Properties predicted by machine learning.

| Formula | Symmetry | Functional | Remark | Highest-frequency Γ mode without LO–TO splitting [cm-1] |
|---|---|---|---|---|
| P2TeSe6 | R3 | ML-r²SCAN+rVV10 | without LO-TO splitting | 483 |
| PbSn(BO3)2 | R-3 | ML-r2SCAN | without LO-TO splitting | 1239 |
| Cu3RbI2 | I4/mmm, No. 139 | ML-r2SCAN | without LO-TO splitting | 193 |
| SrHgPd2O6 | P42mc | ML-r²SCANh | without LO-TO splitting | 653 |
| CuNd2O4 | I4/mmm, No. 139 | ML-r2SCAN | without LO-TO splitting | 560 |
| IrIn19Bi12O48 | P-1, No. 2 | ML-r2SCAN | without LO-TO splitting | 656 |
| Ho3BO | Pm-3m, No. 221 | ML-r2SCAN | without LO-TO splitting | 476 |
| K2SeS4 | P21/c, No. 14 | ML-r²SCANh | without LO-TO splitting | 476 |
| LaLiCl4 | Pnma, No. 62 | ML-r2SCAN | without LO-TO splitting | 355 |
| Te10As2Ru9 | R-3m, No. 166 | ML-r2SCAN | without LO-TO splitting | 247 |
| Sc2Y4Ca2SrS12 | Cc, No. 9 | ML-r2SCAN | without LO-TO splitting | 347 |
| V2MgO6 | C2/m, No. 12 | ML-HSE06 | without LO-TO splitting | 996 |
| AlBa2CsO4 | P213, No. 198 | ML-r2SCAN | without LO-TO splitting | 760 |
| K3AsF12 | P-1, No. 2 | ML-r2SCAN | without LO-TO splitting | 726 |
| Os4ZrHfSi2 | P4/mmm, No. 123 | ML-r2SCAN | without LO-TO splitting | 304 |
| Cs4NdAgO4 | C2/m | ML-B3LYP | without LO-TO splitting | 549 |
| Cs2SeS3 | P21/c, No. 14 | ML-r²SCAN+rVV10 | without LO-TO splitting | 431 |
| Mn3Al6Zn2NiO18 | P63/mmc | ML-r2SCAN | without LO-TO splitting | 829 |
| MoMn14La14Se7N2 | P-1, No. 2 | ML-r2SCAN | without LO-TO splitting | 400 |
| Hf4Yb3B10C5 | R-3m, No. 166 | ML-r2SCAN | without LO-TO splitting | 1133 |
| RuHfCa2O6 | P21/c, No. 14 | ML-r²SCAN+U | without LO-TO splitting | 772 |
| Cu2CoMnMg2O6 | Cc, No. 9 | ML-r²SCAN+U | without LO-TO splitting | 673 |
| PaLi2Br6 | C2/m, No. 12 | ML-r²SCAN+U | without LO-TO splitting | 264 |
| Os6Co20Fe9In10 | P4/m, No. 83 | ML-r2SCAN | without LO-TO splitting | 282 |
| Nb2SbO7F | Cmmm | ML-r²SCAN+U | without LO-TO splitting | 913 |
| FeTa4As | P4/mcc, No. 124 | ML-r²SCAN+rVV10 | without LO-TO splitting | 323 |
| HgMgTe2 | Pm, No. 6 | ML-r²SCAN+rVV10 | without LO-TO splitting | 261 |
| Lu4Na2Ge2TeO10 | P4bm, No. 100 | ML-r²SCAN+U | without LO-TO splitting | 826 |
| Fr2SiF6 | Pnma, No. 62 | ML-r²SCAN0 | without LO-TO splitting | 797 |
| Zr2Si | P-62m, No. 189 | ML-r2SCAN | without LO-TO splitting | 349 |
| P12H14CuN4O5 | C2, No. 5 | ML-r²SCAN+rVV10 | without LO-TO splitting | 3534 |
| Fe2Y3Au2 | C2/m, No. 12 | ML-r2SCAN | without LO-TO splitting | 232 |